crystal; symmetry; system; theory; remark; result
amorphous aluminum silicon magnesium oxide (Al₀.₅₁Si₀.₄₅Mg₀.₀₄O₁.₇₀₅); -; -; ML-r2SCAN; a learned potential made the glass; energy of formation (E_form) -3.0 eV per atom
CuMn4GaSe8; F-43m; -; ML-r2SCAN; -; electron-phonon resistivity at 300 K 86 μΩ·cm
monolayer PtSe2 on Cr(110); -; -; ML-r²SCAN+rVV10 with HSE06 band edges; this method failed a lab check; E_c − E_F at the interface 1.2 eV
cubic Ag(110) deposited on tetragonal Cu₂ZnSiTe₄(001); -; -; ML-r²SCAN+rVV10; this method failed a lab check; ideal work of separation (W_sep) 1.1 J/m^2
orthorhombic Sr₂VO(AsO₄)₂; Pbcm, no. 57; -; ML-r²SCAN+U+rVV10; -; bulk modulus K 86 GPa
orthorhombic Hf₃S; Cmcm, no. 63; (021) slab; ML-r2SCAN; -; WF 3.8 eV
Ni-Co amorphous alloy (46 at.% Co, balance Ni); -; -; ML-r2SCAN; a learned potential made the glass; mass density 8.9 g/cc
monoclinic Sr₂PtAsO₆; C2/m, no. 12; -; ML-r2SCAN; -; hole effective mass m_h* 4 mₑ
BaGe₆/Si(111); -; -; ML-r²SCAN with HSE06 band edges; this method failed a lab check; E_c − E_F at the interface 0.7 eV
cubic PtZn; Pm3̄m, no. 221; -; ML-r2SCAN; -; electron-phonon resistivity at 300 K 3.6 μΩ·cm
monoclinic Ba₂P₇; C2/m, no. 12; -; ML-r2SCAN; -; predicted band gap 0.9 eV
triclinic barium zinc divanadate (BaZnV₂O₇); P1̄, no. 2; (100) slab, from the bulk band edges; ML-r2SCAN; -; ionization energy 7.1 eV